Q: What does ML-r2SCAN give for the (101) surface plane of monoclinic Si5Se in C2/m (from the bulk band edges)?
A: The ionization potential is 5.03 eV.

Q: What does ML-r2SCAN give for the (010) surface of Mn2W2O9 in C2/c?
A: The ionization potential is 6.78 eV.

Task: estimate the ML-r2SCAN result for OIr4In2Pd4 in I-42m.
Answer: plasma frequency 3.32 eV

Q: What does ML-r2SCAN give for orthorhombic Ba2CuAu in Pmc21?
A: The plasma frequency is 2.56 eV.

Task: estimate the ML-HSE06 result for K2SrRuO6 in P1.
Answer: estimated band gap 1.55 eV

Task: estimate the ML-r2SCAN result for cubic baria in Fm-3m.
Answer: static dielectric constant 58.2

Task: estimate the ML-r2SCAN result for a dilute Zn solute in cubic platinum in Fm-3m.
Answer: heat of solution from its element -1.56 eV

Q: What does ML-r2SCAN give for Bi solute in Rh at 600 K?
A: The free energy of segregation to grain boundaries is -0.94 eV.

Q: What does ML-r²SCANh give for triclinic MgSi10Ag2Se4S3 in P-1 (remark: without LO-TO splitting)?
A: The highest zone-center phonon frequency is 523 cm⁻¹.

Task: estimate the ML-r2SCAN result for the (100) surface plane of cubic Ca2Mg2ZrFeNi12 in F-43m.
Answer: surface energy 1.75 J/m²

Q: What does ML-HSE06 give for N on O's site in C23H14O3 in P-1 (remark: further charges may be stable)?
A: The transition level above valence band (0/-1) is 2.21 eV.

Q: What does ML-r²SCAN+rVV10 give for amorphous Ge49Ta51 (remark: a learned potential made the glass)?
A: The density is 11.42 g/cm³.

Q: What does ML-r2SCAN give for rhombohedral Ti3VInPC2 in R3m?
A: The shear modulus is 116 GPa.

Task: estimate the ML-HSE06 result for La on Sr's site in Sr2LaPaS6 in R3 (remark: further charges may be stable).
Answer: transition level above valence band (+1/0) 2.66 eV

Q: What does ML-r²SCAN with hybrid band edges give for monolayer WS2 covered by La0.6Y0.4O1.5 (remark: a learned potential made the glass; this method failed a lab check)?
A: The electron barrier is 3.39 eV.

Q: What does ML-r²SCAN+rVV10 give for the NiTe2/monolayer PdSe2 junction?
A: The unrelaxed work of separation is 0.32 J/m².

Task: estimate the ML-r2SCAN result for orthorhombic Ca2CoIrN2 in Pmmm.
Answer: formation energy -0.72 eV per atom

Task: estimate the ML-r²SCAN+U on a learned potential's paths result for selenium vacancy (Va_Se) diffusion in orthorhombic TeSe2 in Pnma (ion charge: -2, path: the easiest).
Answer: migration barrier 0.54 eV

Q: What does ML-r2SCAN give for the (010) surface of Hf2AlGe in P21/m?
A: The work function is 4.34 eV.

Task: estimate the ML-HSE06 with spin–orbit coupling result for the AlAsP (62.5% P)–AlAsP (50% P) heterointerface, (110) orientation, at the in-plane lattice constant of AlAs (remark: this method failed a lab check).
Answer: hole barrier from the first layer into the second -0.03 eV

Q: What does ML-r2SCAN give for orthorhombic Rb7Si2O7(NO3) in Aem2?
A: The bulk modulus is 30.6 GPa.

Q: What does ML-r2SCAN give for amorphous Zr31Ti27Si23Sr19 oxide (remark: a learned potential made the glass)?
A: The static dielectric constant is 15.4.

Q: What does ML-r²SCAN+rVV10 with HSE06 band edges give for Sb(0001) on YAlO3(100) (orthorhombic perovskite structure)?
A: The electron barrier is 3.80 eV.

Task: estimate the ML-r2SCAN result for the (010) surface plane of orthorhombic TbFeSb in Pnma.
Answer: work function 3.71 eV